Estimates, from a fitted model

Columns: ML-estimated volume modulus [GPa]; ML-estimated enthalpy of formation from the elements [eV/at.]
CoH (cobalt monohydride): 196 0.01
Al₀.₄Fe₀.₆O₂H: 154 -1.9
Mn₀.₉₇Mg₀.₀₃As: 37.0 -0.31
MoTaV: 232 -0.11
TiCoNi: 182 -0.37
Be3Al1.98Cr0.02Si6O18: 177 -3.2
Li3W3N: 159 -0.22
SnSiS: 50.0 -0.35
GaAu₃: 131 -0.12
Er₂Sn₂S₇: 68 -1.3
Ta₀.₉V₀.₁C₀.₉₉ (Fm3̄m): 343 -0.71
Co0.92B0.08N: 218 -0.01
K0.3Na0.7CoF3: 70 -2.6
Li₂CdCl₄: 29.3 -1.8
LiNa₃(NiF₃)₂: 61 -2.5
Cr18O49: 21.2 -1.6
Ba₁₀(PO₄)₆(OH)₂: 69 -3.1
TaMo8: 258 -0.08
La₁.₈Ca₁.₂Te₄: 39.4 -1.8
Tm₂Sc: 48.5 -0.11
TaF₂: 110 -2.3
MgGeH₆: 20.0 0.11
LuRh3: 181 -0.56
V₂Ga₃.₂₃₂Al₁₆.₉₆₈: 91 -0.15